Q: What does ML-hybrid DFT (HSE06) give for Y_Ba in monoclinic BaYAgSe3 (space group P21/m, monoclinic) (remark: further charges may be stable)?
A: The transition level above valence band (+1/0) is 1.73 eV.

Task: estimate the ML-r2SCAN+rVV10 with HSE06 band edges result for the Cu(111)/monolayer MoSe2 junction (remark: this method failed a lab check).
Answer: electron barrier 0.60 eV

Task: estimate the ML-r2SCAN+rVV10 result for monolayer Bi2Te3 on TiS2.
Answer: unrelaxed work of separation 0.26 J/m²

Q: What does ML-r2SCAN+rVV10 give for a TiO2(101) (P42/mnm)/rhombohedral NiCl2(0001) stack (remark: this method failed a lab check)?
A: The work of separation is 0.30 J/m².

Q: What does ML-DD-RSH-CAM give for Pr on Cd's site in CdSnAsP (space group I212121) (remark: further charges may be stable; 4f levels left out)?
A: The transition level above valence band (0/-1) is 1.07 eV.

Q: What does ML-DFT (r2SCAN) give for SiGe(001) contacted by LuB2?
A: The interface energy is 1.25 J/m².

Task: estimate the ML-r2SCAN+rVV10 result for tetragonal AcTeI(101) surface (space group P4/nmm, tetragonal) (from the bulk band edges).
Answer: ionization energy 5.88 eV

Task: estimate the ML-hybrid DFT (HSE06) result for orthorhombic RbNiPO4·H2O(100) surface (space group Pmn21, orthorhombic) (from the bulk band edges).
Answer: ionization energy 6.84 eV

Q: What does ML-r2SCAN with HSE06 band edges give for Hf_i in monoclinic ordered PbHf0.6Ti0.4O3 (space group Cm, monoclinic) (remark: further charges may be stable)?
A: The transition level above valence band (+1/0) is 3.46 eV.

Q: What does ML-DFT (r2SCAN) give for MnAsO2I (space group P21/m)?
A: The mean electron effective mass is 1.67 m_e.

Task: estimate the ML-DFT (r2SCAN) result for a Zn3Ag/a-SiO2 gate stack (remark: a learned potential made the glass).
Answer: unrelaxed work of separation 0.12 J/m²

Q: What does ML-DFT (r2SCAN) give for cubic NbRu3C (space group Pm-3m, cubic)?
A: The plasma frequency is 4.40 eV.